1. Rh14CuTe (Amm2): ML-r2SCAN heat of formation 0.02 eV per atom